Estimates for ideal, clean interfaces

formula  theory  remark  work of separation [J/m²]
trigonal MgCl2(0001)/orthorhombic Y3TaO7(110) junction  ML-predicted r2SCAN+rVV10  -  0.5
Cmce P(010) on P-4m2 Si3Ge(110) [diamond structure (100)]  ML-predicted r2SCAN+rVV10  -  0.8
P4/nmm LaOCl(001) on P4/nmm LaCuOSe(102)  ML-predicted r2SCAN+rVV10  -  0.6
Pb(111) in contact with Pd2Si(10−11)  ML-predicted r2SCAN+rVV10  this method has passed no lab check, and failed one on pairs that react  1.6
Pt3Sn(111) on CaMoO4(001) (scheelite structure)  ML-predicted r2SCAN+rVV10  this method failed a lab check: a work of adhesion's change between two substrates  0.6
Fm-3m ZrN(100) on Pnnm CaCl2(010)  ML-predicted r2SCAN+rVV10  this method failed a lab check: work of separation  0.5
orthorhombic Rh2S3(100)/cubic Mg3NF3(100) junction  ML-predicted r2SCAN+rVV10  -  1
monoclinic Ta2Se3(10-1)/tetragonal ZnP2(001) junction  ML-predicted r2SCAN+rVV10  this method failed a lab check: work of separation  0.4
hexagonal Hf2S(0001)/hexagonal Ti3AlC2(0001) junction  ML-predicted r2SCAN+rVV10  -  3.6
Ibam Ti6Ge5(010) on I-42d MgGeP2(110)  ML-predicted r2SCAN+rVV10  this method failed a lab check: work of separation  1.6
tetragonal KAlF4(102)/rhombohedral Ca2AsI(10-14) junction  ML-predicted r2SCAN+rVV10  -  0.5
hexagonal NiAs(10-10)/orthorhombic Sr3SiO(100) junction  ML-predicted r2SCAN+rVV10  this method failed a lab check: work of separation  1.7
cubic HfN(100)/tetragonal Ba2ZnN2(001) junction  ML-predicted r2SCAN+rVV10  this method failed a lab check: work of separation  1.4
cubic BaO(100)/tetragonal Ba2CaWO6(001) junction  ML-predicted r2SCAN+rVV10  -  1
Pm-3m ZrRh3(100) on F-43m AlP(110)  ML-predicted r2SCAN+rVV10  this method failed a lab check: work of separation  3.9
P63/mmc Hf(0001) on R-3m RbSmS2(0001)  ML-predicted r2SCAN+rVV10  this method failed a lab check: work of separation  0.3
Immm CsS(010) on Fm-3m Li2S(111)  ML-predicted r2SCAN+rVV10  -  0.3
rhombohedral YOF(0001)/orthorhombic RuP2(010) junction  ML-predicted r2SCAN+rVV10  -  0.4
monoclinic CuAl(001)/orthorhombic LaLuO3(001) junction  ML-predicted r2SCAN+rVV10  this method failed a lab check: work of separation  1.8
I4/mmm TiAl3(001) on Fm-3m HoAs(100)  ML-predicted r2SCAN+rVV10  -  1.7
cubic PdGa(110)/cubic ZrIr3(111) junction  ML-predicted r2SCAN+rVV10  -  3.5
Ti(0001) in contact with Mo2C(110)  ML-predicted r2SCAN+rVV10  this method has passed no lab check, and failed one on pairs that react  5.2
I41/amd MoB(001) on Fd-3m NdPt2(110)  ML-predicted r2SCAN+rVV10  -  3.3
orthorhombic YF3(010)/cubic PbS(100) junction  ML-predicted r2SCAN+rVV10  -  0.3